formula; space group; functional; effective mass of electrons [m_e]
triclinic lanthanum manganese iron iodide (LaMn2Fe3I16); P-1; ML-r²SCAN+U+rVV10; 11.3